Surrogate-model predictions for possibly hypothetical materials (not first-principles results)

When WRh2Si4 (C2/m) is calculated with ML-r2SCAN, the plasma frequency is 3.67 eV.
When Cu2ZrSn2Te5 (C2/m) is calculated with ML-r2SCAN, the bulk modulus K is 41.7 GPa.
We ran ML-r2SCAN on tetragonal TlSn2Br5(102) surface (#140) and found that its valence band maximum below the vacuum level is 6.45 eV.
When monoclinic CuMg(SO4)2 (#14) is calculated with ML-r2SCAN (remark: without LO-TO splitting), the highest-frequency Γ mode without LO–TO splitting is 1257 cm-1.